Predictions of a model fitted to DFT

ML-r2SCAN+U+rVV10 predicts that the (010) face of FeAsO₄ (ferric arsenate) (Pnma) has an ionization potential (IP) of 8.28 eV. ML-r2SCAN+rVV10 predicts that a (021)-oriented VCrB₂S₈O₂ surface (C2) has an ionization potential (IP) of 5.85 eV. ML-r2SCAN predicts that the (110) surface of CaYAgSe3 (Cmcm) has an ionization potential (IP) of 5.19 eV. ML-r2SCAN gives a (111̄)-oriented Ca₂CeAuF₈ surface (C2/c) an ionization potential (IP) of 4.54 eV. ML-r2SCAN gives a (011)-oriented GeTh₂O₆ surface (P2₁/c) an ionization potential (IP) of 6.48 eV. ML-r2SCAN+rVV10 gives a (010)-oriented Ag₂ZnSiSe₄ surface (Pc) an ionization potential (IP) of 5.88 eV. ML-r2SCAN+rVV10 predicts that a (011̄3)-oriented Sr₄Cd₂As₂Se₃ surface (P3̄m1) has an ionization potential (IP) of 3.85 eV. ML-r2SCAN+rVV10 gives the (101) surface of Ba2ZnSe3 (Pnma) an ionization potential (IP) of 4.12 eV. ML-r2SCAN predicts that a (112̄0)-oriented AlGeP surface (P3m1) has an ionization potential (IP) of 5.20 eV. ML-r2SCAN gives a (100)-oriented CdZnAsP surface (P2₁2₁2₁) an ionization potential (IP) of 4.87 eV. ML-r2SCAN gives the (10-14) surface of Cd2GeTe2Se (R3m) an ionization potential (IP) of 5.22 eV. ML-r2SCAN+rVV10 predicts that a (001)-oriented Sm₂HfS₅ surface (Pnma) (remark: 4f levels left out) has an ionization potential (IP) of 6.50 eV. ML-r2SCAN gives the (001) surface of CaSc2VO6 (P1) an ionization potential (IP) of 3.06 eV. ML-r2SCAN+rVV10 gives a (201)-oriented KF·2H₂O surface (Pmc2₁) an ionization potential (IP) of 6.31 eV. ML-r2SCAN+rVV10 predicts that a (111)-oriented SrCa₂BN₃ surface (P4/mmm) has an ionization potential (IP) of 2.40 eV. ML-r2SCAN gives a (102̄)-oriented Li₅ZrAs₃ surface (P2₁/c) an ionization potential (IP) of 3.73 eV. ML-r2SCAN+D4 predicts that a (110)-oriented Nb₂SBr₃ surface (C2/m) has an ionization potential (IP) of 4.79 eV. ML-r2SCAN+rVV10 gives a (111̄)-oriented Cs₂SnSe₃ surface (C2/m) an ionization potential (IP) of 4.61 eV. ML-r2SCAN+rVV10 gives the (100) surface of EuTi(PO4)2 (C2) an ionization potential (IP) of 4.42 eV. ML-r2SCAN gives the (105) surface of La2Ti2O5S2 (I4/mmm) an ionization potential (IP) of 5.62 eV. ML-r2SCAN predicts that the (100) face of Ni(AsF₆)(BF₄) (Pnma) has an ionization potential (IP) of 9.63 eV. ML-r2SCAN gives a (213̄4)-oriented Mg₇Si₆ThF₄₂ surface (R3̄) an ionization potential (IP) of 9.56 eV. ML-r2SCAN gives the (11-20) surface of CaPb(BO3)2 (R-3) an ionization potential (IP) of 6.80 eV. ML-r2SCAN predicts that the (021) face of NaReO₄ (sodium perrhenate) (Cmcm) has an ionization potential (IP) of 8.02 eV.